{"compound": "Li(110) deposited on PtSi(210)", "method": "ML-r2SCAN+rVV10", "remark": "this method failed a lab check", "Young's contact angle [degrees]": 1}
{"compound": "Ag(111) deposited on β-gallia-type Ga2O3(100)", "method": "ML-r2SCAN+rVV10", "remark": "this method failed a lab check", "Young's contact angle [degrees]": 117}
{"compound": "Au(111) on C-ended W2C(110) (ζ-Fe2N structure)", "method": "ML-r2SCAN+rVV10", "remark": "this method failed a lab check", "Young's contact angle [degrees]": 37}
{"compound": "Au(001) on Sr-ended SrHfO3(101) (orthorhombic perovskite structure)", "method": "ML-r2SCAN+rVV10", "remark": "this method failed a lab check", "Young's contact angle [degrees]": 109}
{"compound": "Pt(111) deposited on Ta-terminated Ta2N(10−11)", "method": "ML-r2SCAN+rVV10", "remark": "this method failed a lab check", "Young's contact angle [degrees]": 0}
{"compound": "Sc(0001) on V-ended V3Si(001) (A15 structure)", "method": "ML-r2SCAN+rVV10", "remark": "this method failed a lab check", "Young's contact angle [degrees]": 0}
{"compound": "Rh(001) deposited on MoB2(10−14)", "method": "ML-r2SCAN+rVV10", "remark": "this method failed a lab check", "Young's contact angle [degrees]": 55}
{"compound": "Tl(0001) deposited on Ga-terminated Ti2GaC(0001)", "method": "ML-r2SCAN+rVV10", "remark": "this method failed a lab check", "Young's contact angle [degrees]": 0}
{"compound": "Mo(110) deposited on WSi2(110)", "method": "ML-r2SCAN+rVV10", "remark": "this method failed a lab check", "Young's contact angle [degrees]": 60}
{"compound": "Ir(111) deposited on Mo2C(101)", "method": "ML-r2SCAN+rVV10", "remark": "this method failed a lab check", "Young's contact angle [degrees]": 58}
{"compound": "Ta(110) deposited on MoC(10−11)", "method": "ML-r2SCAN+rVV10", "remark": "this method failed a lab check", "Young's contact angle [degrees]": 51}
{"compound": "Pb(111) deposited on Mo-terminated SrMoO3(001)", "method": "ML-r2SCAN+rVV10", "remark": "this method failed a lab check", "Young's contact angle [degrees]": 8}